Output of a DFT surrogate for real and hypothetical materials (not first-principles results).

## film of hexagonal YGa2(0001) on cubic GaP(110)
ML-r2SCAN+rVV10 with HSE06 band edges results
remark: this method failed a lab check
electron barrier: 1.27 eV

## Sb3La deposited on a-ZrO2
ML-DFT (r2SCAN) results
remark: a learned potential made the glass
unrelaxed work of separation: 1.45 J/m²

## HfSn12Ge3O20 in P-1, #2
ML-r2SCAN+rVV10 results
predicted band gap: 1.88 eV

## amorphous Si65Ni8N14B13 at 2.233 g/cm³
ML-r2SCAN+rVV10 results
remark: a learned potential made the glass
Young's modulus: 119 GPa

## Al(111) on Ta3N5(110) (pseudobrookite type)
ML-r2SCAN+rVV10 results
remark: this method failed a lab check
work of separation: 1.45 J/m²

## KLiZnH4 in P6_3, #173
ML-DFT (r2SCAN) results
hole mass: 2.45 m_e

## BiAlxSc1−xO3 (x = 0.75)/BaxSr1−xTiO3 (x = 0.5) heterojunction on La0.5Bi0.5Al0.75Sc0.25O3(001)
an ML model of a dielectric-dependent hybrid with spin–orbit coupling results
remark: this method failed a lab check
hole barrier from the first layer into the second: 0.70 eV

## Pt3La deposited on a-Al2O3
ML-DFT (r2SCAN) results
remark: a learned potential made the glass
unrelaxed work of separation: 1.94 J/m²

## ZnVSi2O6 in C2/c, #15
ML-hybrid DFT (HSE06) results
predicted band gap: 2.60 eV

## Ba3Ca6Zn6Ag8Pt9 (010) in Cm, #8
ML-DFT (r2SCAN) results
work function: 3.37 eV

## Hf3O in P-31m, (2-1-11) surface
ML-DFT (r2SCAN) results
work function: 3.82 eV

## Cu2CdGeTe2S2 in Fmm2, #42, Nd dopant on a Cd site, optimal growth conditions for forming the defect
ML-r2SCAN with HSE06 band edges results
remark: further charges may be stable
formation energy with Fermi level in mid gap: 1.52 eV

## GeS in bilayer form
ML-r2SCAN+rVV10 results
remark: this method failed a lab check
work of separation: 0.461 J/m²

## amorphous Al63Si37 oxide
ML-DFT (r2SCAN) results
remark: a learned potential made the glass
formation energy: -3.03 eV/atom

## C49 ZrSi2(010) deposited on hexagonal In2Se3(10-10)
ML-r2SCAN+rVV10 results
remark: this method failed a lab check
work of separation: 1.64 J/m²

## LaNbF7 in P2_1/c, #14
ML-DFT (r2SCAN) results
electron effective mass: 21.6 m_e

## film of fcc Au(100) on rhombohedral Bi2Se3(0001)
ML-r2SCAN+rVV10 with HSE06 band edges results
remark: this method failed a lab check
electron barrier: -0.82 eV

## Ba2ZrMnSeO8 in I4/mmm
ML-hybrid DFT (HSE06) results
electronic permittivity: 4.38

## LuCuAgIrPt2S8 in Ima2, #46, neutral missing S atom, S-rich chemical potentials
ML-r2SCAN+rVV10 results
formation energy: 1.87 eV

## MgCdTeS in P3m1, #156
ML-DFT (r2SCAN) results
electronic permittivity by r2SCAN: 5.50

## SrY2O2 in I4/mmm, #139
ML-hybrid DFT (HSE06) results
predicted band gap: 0.00 eV

## CdCoAs2F14 (31-1) in C2/m, #12, from the bulk band edges
ML-hybrid DFT (HSE06) results
ionization potential: 9.87 eV

## LaAg(SeO4)2 in P-1, #2
ML-DFT (r2SCAN) results
remark: without LO-TO splitting
highest zone-center phonon: 902 cm-1

## β-(AlxGa1−x)2O3 (x = 0.25)/β-(AlxGa1−x)2O3 (x = 0.625) heterojunction on β-Ga2O3(001)
an ML model of a dielectric-dependent hybrid with spin–orbit coupling results
remark: this method failed a lab check
electron barrier from the first layer into the second: 0.72 eV

## SrHf0.5Sn0.5O3/BaSnO3 on PrScO3(001)
an ML model of a dielectric-dependent hybrid with spin–orbit coupling results
remark: this method failed a lab check
hole barrier from the first layer into the second: -0.03 eV

## Ru(0001) on NiGe(210) (MnP type)
ML-r2SCAN+rVV10 results
remark: this method failed a lab check
work of separation: 3.40 J/m²

## monolayer MoS2 with an a-Be0.7Ta0.3O1.45 overlayer
ML-r2SCAN with hybrid band edges results
remark: a learned potential made the glass; this method failed a lab check
electron barrier: 2.16 eV

## Tl2LaAcSe4 in P1, #1
ML-hybrid DFT (HSE06) results
predicted band gap: 2.21 eV

## MgCo2NiP8O26 in Pm, #6, evaluated at temperature T = 300 K
ML-r2SCAN+U results
isotopically pure lattice thermal conductivity: 2.22 W/(m K)

## MgRuSn in P31m, #157
ML-DFT (r2SCAN) results
shear modulus: 47.0 GPa

## ScRhIrSi2 in I-4m2, #119
ML-DFT (r2SCAN) results
remark: without LO-TO splitting
highest zone-center phonon: 472 cm-1

## perovskite GdGaO3(110) deposited on cubic Bi4Si3O12(100)
ML-r2SCAN+rVV10 results
remark: this method failed a lab check
work of separation: 1.39 J/m²